Surrogate-model predictions

| Compound | System | Theory | Neutral binding energy [eV] |
|---|---|---|---|
| monoclinic ZrO2 | single Fe interstitial directly beside F on the O sublattice | ML-HSE06 | 0.42 |